According to ML-r2SCAN, Ho2Zr2O7 (Amm2, orthorhombic) has a bulk modulus of 182 GPa.